Crystal  Space group  Method  ρλ product along the best axis [×10⁻¹⁶ Ω m²]
MnIrAs2  Pmn21  ML-r2SCAN  17
La3Au2Zn4  C2/m  ML-r2SCAN  13
SmAgHg  P-62m  ML-r2SCAN  11
Nb3CuSiTeS5  Pmmm  ML-r2SCAN+rVV10  27
NiIrP  Fdd2  ML-r2SCAN  24
Y6SnSb2Se3  C2/m  ML-r2SCAN+rVV10  24
Fe3V2S8  Pbam  ML-r2SCAN  51
CuPdS2  P42/mmc  ML-r2SCAN  20
SrCaHo3Zn2  R3m  ML-r2SCAN  29
Ir3Co  P2221  ML-r2SCAN  8
NbZnAl2  I4/mmm  ML-r2SCAN  15
Ag2Au8In  C2/m  ML-r2SCAN  11
PdPtAg2  R3m  ML-r2SCAN  8
Ba3Ca3PPtAu2  P1  ML-r2SCAN  33
LiNb2NiGe2  P63/mmc  ML-r2SCAN  18
NdSc12  I4/mmm  ML-r2SCAN  19
BaMg2H2  P4/nmm  ML-r2SCAN  22
Ti5Ga  P-62m  ML-r2SCAN  15
BaSr8Ca3  P-31m  ML-r2SCAN  38
ThRh2Ta2  P4/mmm  ML-r2SCAN  9
Ni3Y  Cmcm  ML-r2SCAN  13
ScRuBN  P4/nmm  ML-r2SCAN  9
ZrTi5Al5Sb  P42/nmc  ML-r2SCAN  18
Mg2CrAl3  Cmcm  ML-r2SCAN  19